Provenance: each value below was estimated by a machine-learned model emulating the named method, and none was calculated or measured. Some random noise has been added.

Question: For Au on La's site next to interstitial N in rhombohedral LaAlO3 (R-3c), what is the E_bind for neutral defects (energy cost of separating the pair) in estimated DFT-HSE06? Answer: 1.6 eV.
In the case of the complex formed by Au on the Ga site and a missing Ga atom (AuGa–VGa) in beta-gallium oxide (No. 12), the binding energy (neutral pair from neutral constituents, isolated defects minus complex) from estimated DFT-HSE06 is 2.3 eV.
With estimated DFT-HSE06, the binding energy Eb for neutral pair from neutral constituents (isolated defects minus complex) for F on C's site next to interstitial C in 3C-SiC (F-43m) is 3.9 eV.
Question: For the Mn_Zr-Va_Zr complex in monoclinic ZrO2, what is the complex binding energy for neutral pair from neutral constituents (positive means attraction) in estimated DFT-HSE06? Answer: 1.08 eV.
The estimated DFT-HSE06 functional places the complex binding energy for neutral pair from neutral constituents (isolated defects minus complex) for the complex formed by a silicon vacancy and an arsenic dopant on a carbon site (V_{Si}–As_{C}) in 4H-SiC (P6₃mc, #186) at about 5.8 eV.
The short answer is that the estimated DFT-HSE06 binding energy (positive if they attract) (between neutral defects) for an interstitial Nb atom complexed with a substitutional Hf impurity at the Ga site in CuAu-type InGaAs$_2$ (alloy in an ordered configuration) is 0.58 eV.
Here the binding energy (positive if they attract) (between neutral defects) for chromium substituting for silicon next to an interstitial manganese atom in 4H-SiC (No. 186) is given by estimated DFT-HSE06 as 3.6 eV.
Applied to the (Nb_i–Nb_i) defect complex in fluorite CeO2, estimated DFT-HSE06 gives the binding energy of the complex (neutral defects, positive means attraction) as 0.6 eV.
Applied to a defect pair of a chromium substitutional on gallium and an arsenic monovacancy in cubic GaAs, estimated DFT-HSE06 gives the binding energy of the complex (neutral pair from neutral constituents, energy cost of separating the pair) as about 0.56 eV.
Result for interstitial Au next to interstitial Au in HfSiO4 (I41/amd), estimated DFT-HSE06 level, binding energy (positive if they attract) (between neutral defects): 0.3 eV.
The estimated DFT-HSE06 number for the Eb (positive means attraction) for neutral defects of a pair made of the O vacancy and a vanadium-on-Be substitution in bromellite (beryllium monoxide) is 1.1 eV.
What does estimated DFT-HSE06 give for the association energy (positive means attraction) for neutral pair from neutral constituents of the Mn_i–Ru_i complex in cubic scandium oxide (Ia-3)? 0.3 eV.
The binding energy E_b (neutral defects, isolated defects minus complex) for a pair made of a Cl-for-O substitution and an As-for-Y substitution in cubic yttrium oxide, according to estimated DFT-HSE06, is 1.5 eV.
Note on a Co–Br defect pair (Co_i–Br_O) in rhombohedral LaAlO3 (R-3c): binding energy E_b (energy cost of separating the pair) for neutral defects with estimated DFT-HSE06 is -0.01 eV.
The predicted pairwise binding energy for the nearest-neighbour pair of an adsorbed Cr atom and one Mn atom adsorbed on the sheet in 1L MoS₂ (remark: all defects neutral), using estimated DFT-HSE06, is 3.5 eV.
The table lists the estimated DFT-HSE06 complex binding energy for neutral defects (positive if bound) for the Nb-Pt pair (Nb(i)–Pt(B)) in hexagonal BN as about 3.5 eV.
